Machine-learning estimates, not calculations

Pt(001) on SiO2(110) (rutile structure) was studied in surrogate r2SCAN+rVV10 (remark: this method failed a lab check: a work of adhesion's change between two substrates), where its work of interfacial separation per unit area equals 0.95 J m⁻².

C2/m CuAl(11-2) on Fm-3m TiN(100) was studied in surrogate r2SCAN+rVV10, where its interface separation energy equals 1.45 J m⁻².

P63/mmc TiSe(10-10) on P63/mmc La(0001) was studied in surrogate r2SCAN+rVV10, where its interface separation energy equals 1.8 J m⁻².

the P6̄m2 WN (101̄2)/P4/nmm LaSF (001) interface was studied in surrogate r2SCAN+rVV10 (remark: this method failed a lab check: work of separation), where its interface separation energy equals 2.02 J m⁻².

Within surrogate r2SCAN+rVV10, the Pnma Ni₂Si (001)/R3̄m SnSb₂Te₄ (0001) interface (remark: this method failed a lab check: work of separation) is found to have an interface separation energy of 1.14 J m⁻².

the I4/mmm Pt₂Si (100)/P6₃/mmc PdTe (101̄0) interface was studied in surrogate r2SCAN+rVV10, where its interface separation energy equals 1.46 J m⁻².

the P4₂/mnm TaO₂ (110)/P6₃/mmc Tb (101̄0) interface was studied in surrogate r2SCAN+rVV10, where its interface separation energy equals 3.29 J m⁻².

the Pm3̄m YMg (100)/C2/m CoGe (001) interface was studied in surrogate r2SCAN+rVV10, where its interface separation energy equals 3.8 J m⁻².

the R3̄m Ca₂PI (101̄4)/Fm3̄m MgSe (100) interface was studied in surrogate r2SCAN+rVV10, where its interface separation energy equals 0.51 J m⁻².

Within surrogate r2SCAN+rVV10, the P4/nmm PbClF (001)/P6₃mc CdBr₂ (0001) [4H polytype] interface is found to have an interface separation energy of 0.19 J m⁻².

the Fm3̄m Ag (100)/P4₂/mnm RuO₂ (100) interface was studied in surrogate r2SCAN+rVV10, where its interface separation energy equals 1.29 J m⁻².

Within surrogate r2SCAN+rVV10, the P6̄m2 NbN (101̄0)/C2/m BiSe₂ (100) interface (remark: this method failed a lab check: work of separation) is found to have an interface separation energy of 0.53 J m⁻².

Within surrogate r2SCAN+rVV10, the I4/mmm NbPd₃ (112)/P6/mmm ScB₂ (0001) interface is found to have an interface separation energy of 4.91 J m⁻².

Within surrogate r2SCAN+rVV10, the C2/m Ni₃Sn₄ (001)/Fm3̄m TbTe (100) interface is found to have an interface separation energy of 1.24 J m⁻².

the P4/nmm BiOF (001)/Pnma MoO₃ (100) interface was studied in surrogate r2SCAN+rVV10, where its interface separation energy equals 0.28 J m⁻².

the C2/m Nb₂Se (100)/R32 Ni₃S₂ (011̄2) interface was studied in surrogate r2SCAN+rVV10, where its interface separation energy equals 2.09 J m⁻².